{"formula": "P4/mbm Mo3B2(110) on Fd-3m C(111)", "xc": "ML-r2SCAN+rVV10 with HSE06 band edges", "remark": "this method failed a lab check", "electron barrier [eV]": 4.3}
{"formula": "cubic Co₂FeAl(111) contact on hexagonal CdSe(0001)A", "xc": "ML-r2SCAN+rVV10 with HSE06 band edges", "remark": "this method failed a lab check", "electron barrier [eV]": 0.0}
{"formula": "hexagonal Zr₅Al₃C(10-10) contact on orthorhombic La₄O₄Se₃(100)", "xc": "ML-r2SCAN+rVV10 with HSE06 band edges", "remark": "this method failed a lab check", "electron barrier [eV]": 0.4}
{"formula": "cubic Pd(111) contact on tetragonal CdAs₂(100), fit 2", "xc": "ML-r2SCAN+rVV10 with HSE06 band edges", "remark": "this method failed a lab check", "electron barrier [eV]": 0.1}
{"formula": "trigonal Ta₂C(0001) contact on orthorhombic NdRhO₃(100)", "xc": "ML-r2SCAN+rVV10 with HSE06 band edges", "remark": "this method failed a lab check; 4f levels left out", "electron barrier [eV]": 0.8}
{"formula": "P-6m2 LiPd(10-10) on C2/c Y2MoO6(110)", "xc": "ML-r2SCAN+rVV10 with HSE06 band edges", "remark": "this method failed a lab check", "electron barrier [eV]": 0.4}
{"formula": "cubic Ir(110) contact on hexagonal GaN(10-10)", "xc": "ML-r2SCAN+rVV10 with HSE06 band edges", "remark": "this method failed a lab check", "electron barrier [eV]": 1.5}
{"formula": "hexagonal Cr₂AlC(0001) contact on monoclinic Cu₂GeSe₃(010)", "xc": "ML-r2SCAN+rVV10 with HSE06 band edges", "remark": "this method failed a lab check", "electron barrier [eV]": -0.2}
{"formula": "tetragonal Cr₅B₃(001) contact on hexagonal Zr₂N₂S(0001)", "xc": "ML-r2SCAN+rVV10 with HSE06 band edges", "remark": "this method failed a lab check", "electron barrier [eV]": -0.1}
{"formula": "hexagonal Ru(0001) contact on cubic MgO(100)", "xc": "ML-r2SCAN+rVV10 with HSE06 band edges", "remark": "this method failed a lab check", "electron barrier [eV]": 3.6}
{"formula": "tetragonal MoSi₂(101) contact on trigonal La₂O₂Se(0001)", "xc": "ML-r2SCAN+rVV10 with HSE06 band edges", "remark": "this method failed a lab check", "electron barrier [eV]": 1.2}
{"formula": "monoclinic TaSe₃(10-1) contact on monoclinic YNbO₄(22-1), fit 2", "xc": "ML-r2SCAN+rVV10 with HSE06 band edges", "remark": "this method failed a lab check", "electron barrier [eV]": 2.0}
{"formula": "cubic FeNi₃(100) contact on trigonal Nd₂O₂Se(0001)", "xc": "ML-r2SCAN+rVV10 with HSE06 band edges", "remark": "this method failed a lab check; 4f levels left out", "electron barrier [eV]": 1.1}
{"formula": "orthorhombic BiTi₈O₇(010) contact on trigonal GaPO₄(0001)", "xc": "ML-r2SCAN+rVV10 with HSE06 band edges", "remark": "this method failed a lab check", "electron barrier [eV]": 1.9}
{"formula": "Pnma PtSi(011) on Imm2 SrSi6N8(100)", "xc": "ML-r2SCAN+rVV10 with HSE06 band edges", "remark": "this method failed a lab check", "electron barrier [eV]": 1.9}
{"formula": "P63/mmc WB2(0001) on Pnma BaCO3(100)", "xc": "ML-r2SCAN+rVV10 with HSE06 band edges", "remark": "this method failed a lab check", "electron barrier [eV]": 2.3}
{"formula": "P63/mmc La(0001) on Fm-3m PbSe(100)", "xc": "ML-r2SCAN+rVV10 with HSE06 band edges", "remark": "this method failed a lab check", "electron barrier [eV]": -0.1}
{"formula": "tetragonal TiAl₃(112) contact on cubic RbBr(100)", "xc": "ML-r2SCAN+rVV10 with HSE06 band edges", "remark": "this method failed a lab check", "electron barrier [eV]": 1.6}
{"formula": "hexagonal MoP(10-11) contact on orthorhombic Si₂N₂O(110)", "xc": "ML-r2SCAN+rVV10 with HSE06 band edges", "remark": "this method failed a lab check", "electron barrier [eV]": 4.1}
{"formula": "I4/mmm NbPd3(001) on P42/mnm MgSb2O6(101)", "xc": "ML-r2SCAN+rVV10 with HSE06 band edges", "remark": "this method failed a lab check", "electron barrier [eV]": -0.1}
{"formula": "rhombohedral SrSn₂As₂(0001) contact on rhombohedral MgCN₂(01-12)", "xc": "ML-r2SCAN+rVV10 with HSE06 band edges", "remark": "this method failed a lab check", "electron barrier [eV]": 2.6}
{"formula": "Im-3m Cs(100) on I-42d CuGaTe2(110)", "xc": "ML-r2SCAN+rVV10 with HSE06 band edges", "remark": "this method failed a lab check", "electron barrier [eV]": 0.5}
{"formula": "hexagonal WB₂(0001) contact on orthorhombic MoO₃(100)", "xc": "ML-r2SCAN+rVV10 with HSE06 band edges", "remark": "this method failed a lab check", "electron barrier [eV]": 0.2}
{"formula": "Fm-3m LaBi(100) on Pm-3m K3OI(100)", "xc": "ML-r2SCAN+rVV10 with HSE06 band edges", "remark": "this method failed a lab check", "electron barrier [eV]": 0.2}
{"formula": "Fm-3m Cu(100) on Fddd Sc2S3(001)", "xc": "ML-r2SCAN+rVV10 with HSE06 band edges", "remark": "this method failed a lab check", "electron barrier [eV]": 0.2}
{"formula": "cubic RuAl(100) contact on cubic Sr₃BiN(100), fit 2", "xc": "ML-r2SCAN+rVV10 with HSE06 band edges", "remark": "this method failed a lab check", "electron barrier [eV]": 0.5}
{"formula": "cubic Ag(110) contact on orthorhombic SrBi₂Ta₂O₉(100)", "xc": "ML-r2SCAN+rVV10 with HSE06 band edges", "remark": "this method failed a lab check", "electron barrier [eV]": 0.5}
{"formula": "Pnma ZrGe(110) on Fd-3m Ge(100), fit 4", "xc": "ML-r2SCAN+rVV10 with HSE06 band edges", "remark": "this method failed a lab check", "electron barrier [eV]": 0.7}
{"formula": "orthorhombic TiGe₂(111) contact on tetragonal CaCrO₄(101)", "xc": "ML-r2SCAN+rVV10 with HSE06 band edges", "remark": "this method failed a lab check", "electron barrier [eV]": 0.4}
{"formula": "orthorhombic PdSi(111) contact on trigonal HfTe₂(0001)", "xc": "ML-r2SCAN+rVV10 with HSE06 band edges", "remark": "this method failed a lab check", "electron barrier [eV]": 0.2}
{"formula": "hexagonal Pt₂Si₃(10-10) contact on tetragonal Sr₃Ti₂O₇(001)", "xc": "ML-r2SCAN+rVV10 with HSE06 band edges", "remark": "this method failed a lab check", "electron barrier [eV]": 0.1}
{"formula": "I4/mcm Mo5Si3(110) on I-42d SiO2(110)", "xc": "ML-r2SCAN+rVV10 with HSE06 band edges", "remark": "this method failed a lab check", "electron barrier [eV]": 3.2}